Estimates for ideal, clean interfaces

cubic PdCu3(100) deposited on delafossite PtCoO2(0001)
functional: ML-r²SCAN+rVV10
work of separation: 4.87 J/m²

cubic ScAl3(111) deposited on trigonal CaMg2As2(0001)
functional: ML-r²SCAN+rVV10
remark: this method failed a lab check: work of separation
work of separation: 0.96 J/m²